Approximate values from a learned model for materials that may not exist (not calculations)

compound	space group	functional	mean lattice thermal conductivity with one isotope of each element at 300 K by the Boltzmann equation in r2SCAN [W/(m K)]
Rb2AsTe2	C2/m	ML-r2SCAN	0.38